Task: estimate the ML-HSEsol result for HgAuInS3 [R3m] (remark: without LO-TO splitting).
Answer: highest zone-center phonon 387 cm-1

Task: estimate the ML-HSE06+SOC result for the interface of InxGa1−xSb (x = 0.9375) with InSb, (001) orientation, at the in-plane lattice constant of InAs0.5Sb0.5 (remark: this method failed a lab check).
Answer: hole barrier from the first layer into the second -0.01 eV

Task: estimate the ML-r2SCAN+rVV10 result for BaLaGaSe4 [P21/m] (remark: without LO-TO splitting).
Answer: highest zone-center phonon 275 cm-1

Q: What does ML-r²SCAN give for the Ti2InGa4 (010) surface [Cmcm]?
A: The work function is 4.17 eV.

Q: What does ML-HSE give for O-site Cl in Cu2O [Pn-3m] (remark: further charges may be stable)?
A: The transition level above valence band (0/-1) is 1.22 eV.

Q: What does ML-r²SCAN give for a dilute Al impurity in Sn [I41/amd]?
A: The heat of solution from its element is 0.38 eV.

Q: What does ML-DD-RSH-CAM give for the S vacancy in Ce3FeInS7 [P1] (remark: further charges may be stable)?
A: The transition level above valence band (0/-1) is 2.34 eV.

Q: What does ML-HSE06+SOC give for In0.0625Al0.75Ga0.1875As/Al0.75Ga0.25As0.75Sb0.25 on GaAs(110) (remark: this method failed a lab check)?
A: The hole barrier from the first layer into the second is -0.45 eV.